ML-r2SCAN+D3 predicts that amorphous As30Sb19Ga17Te34 (remark: a learned potential made the glass) has a predicted gap without tail states of 1.1 eV. ML-HSE gives non-crystalline Sc₂O₃-Al₂O₃-SiO₂-TiO₂ (27.1 mol% Al₂O₃, 22 mol% SiO₂ and 8.5 mol% TiO₂, balance Sc₂O₃) (remark: a learned potential made the glass) a predicted gap with tail states of 4.9 eV. ML-r2SCAN+D3 gives amorphous Ge20Ga5S75 (remark: a learned potential made the glass) a predicted gap without tail states of 2.2 eV. ML-HSE predicts that amorphous As22Sb8Ge31Te39 (remark: a learned potential made the glass) has a predicted gap without tail states of 1.3 eV. ML-HSE gives amorphous Si50La43Ta7 oxynitride with 12% N (remark: a learned potential made the glass) a predicted gap with tail states of 4.7 eV. ML-HSE gives non-crystalline Ta₂O₅-doped SnO₂ (9.3 mol% Ta₂O₅) (remark: a learned potential made the glass) a predicted gap with tail states of 3.7 eV. ML-r²SCAN gives non-crystalline Y₂O₃/Sc₂O₃/TiO₂-doped SiO₂ (13 mol% Y₂O₃, 5.3 mol% Sc₂O₃ and 4.7 mol% TiO₂) (remark: a learned potential made the glass) a predicted gap with tail states of 3.8 eV. ML-r2SCAN+D3 gives amorphous Ge20S51Se29 (remark: a learned potential made the glass) a predicted gap without tail states of 2.1 eV. ML-HSE gives non-crystalline Sb₅₃S₃₁As₁₁Si₅ (remark: a learned potential made the glass) a predicted gap without tail states of 1.5 eV. ML-r2SCAN+D3 predicts that non-crystalline Te₈₀Ge₁₄Si₆ (remark: a learned potential made the glass) has a predicted gap without tail states of 1.0 eV. ML-HSE gives amorphous Si55Y37Ti8 oxynitride with 12% N (remark: a learned potential made the glass) a predicted gap with tail states of 4.0 eV. ML-HSE gives Y0.48Si0.4Ti0.12O1.415N0.23 glass (remark: a learned potential made the glass) a predicted gap with tail states of 3.9 eV. ML-r²SCAN predicts that amorphous Si55Sc45 oxynitride with 21% N (remark: a learned potential made the glass) has a predicted gap with tail states of 3.3 eV. ML-HSE predicts that non-crystalline La-Si-Al-O-N (cation ratio La:Si:Al = 58:31:11, N/(N+O) = 0.37) (remark: a learned potential made the glass) has a predicted gap with tail states of 3.8 eV. ML-r2SCAN+D3 predicts that amorphous Ge20As9Se63S8 (remark: a learned potential made the glass) has a predicted gap without tail states of 1.8 eV. ML-HSE gives non-crystalline SiO₂-MgO (25 mol% MgO, balance SiO₂) (remark: a learned potential made the glass) a predicted gap with tail states of 5.6 eV. ML-HSE predicts that non-crystalline Y₂O₃-SiO₂-Al₂O₃ (35.8 mol% Y₂O₃ and 10.2 mol% Al₂O₃, balance SiO₂) (remark: a learned potential made the glass) has a predicted gap with tail states of 5.6 eV. ML-r²SCAN gives amorphous Si63Sc32Al5 oxynitride with 26% N (remark: a learned potential made the glass) a predicted gap with tail states of 3.3 eV. ML-HSE gives amorphous Ge29Sb16Se40Te15 (remark: a learned potential made the glass) a predicted gap without tail states of 1.6 eV. ML-r²SCAN predicts that non-crystalline SiO₂-Al₂O₃ (33.3 mol% Al₂O₃, balance SiO₂) (remark: a learned potential made the glass) has a predicted gap with tail states of 4.6 eV. ML-r²SCAN predicts that amorphous As91La6Al3 oxide (remark: a learned potential made the glass) has a predicted gap with tail states of 3.2 eV. ML-HSE gives amorphous Al53Sc24As23 oxide (remark: a learned potential made the glass) a predicted gap with tail states of 5.1 eV. ML-r2SCAN+D3 gives non-crystalline As₄₅Te₂₃Se₂₃Ga₉ (remark: a learned potential made the glass) a predicted gap without tail states of 1.3 eV. ML-HSE predicts that non-crystalline Se₅₆S₂₀Ge₁₆Ga₈ (remark: a learned potential made the glass) has a predicted gap without tail states of 2.3 eV. ML-r²SCAN predicts that non-crystalline SiO₂-TiO₂-Al₂O₃ (23.5 mol% TiO₂ and 11.7 mol% Al₂O₃, balance SiO₂) (remark: a learned potential made the glass) has a predicted gap with tail states of 3.2 eV. ML-HSE gives amorphous Si60Sc25Al15 oxynitride with 8% N (remark: a learned potential made the glass) a predicted gap with tail states of 4.9 eV. ML-r2SCAN+D3 predicts that non-crystalline S₇₄Ge₂₀Ga₆ (remark: a learned potential made the glass) has a predicted gap without tail states of 2.2 eV. ML-HSE predicts that amorphous Ge44Se32As24 (remark: a learned potential made the glass) has a predicted gap without tail states of 1.6 eV. ML-HSE gives amorphous As36Sc35Mg29 oxide (remark: a learned potential made the glass) a predicted gap with tail states of 4.9 eV. ML-HSE gives non-crystalline As₃₃Te₂₂Sb₂₁Al₁₂Se₁₂ (remark: a learned potential made the glass) a predicted gap without tail states of 1.6 eV. ML-HSE gives non-crystalline La₀.₅Si₀.₃₂Y₀.₁₈O₁.₀₁N₀.₄₃ (remark: a learned potential made the glass) a predicted gap with tail states of 3.9 eV. ML-r2SCAN+D3 predicts that non-crystalline Sb₄₆Te₃₉Si₁₅ (remark: a learned potential made the glass) has a predicted gap without tail states of 1.0 eV.